Values estimated by a neural network for possibly hypothetical materials

monolayer WSe2 on Ni(111) / ML-r²SCAN+rVV10 / ideal work of separation (unrelaxed): 1.1 J/m²
α-In2Se3 monolayer (octahedral In down) contacted by ZrC(100) / ML-r²SCAN+rVV10 / ideal work of separation (unrelaxed): 0.7 J/m²